Surrogate-model predictions

* 4H-SiC in P63mc, interstitial F next to interstitial K: ML-estimated DFT-HSE06 binding energy for neutral pair from neutral constituents (energy released on pairing) 4.02 eV
* monoclinic HfO2 in P21/c, Mg on Hf's site next to interstitial Fe: surrogate DFT-HSE06 (remark: shallow levels aren't counted) transition level ε(1−/0) measured down from the CBM 2.67 eV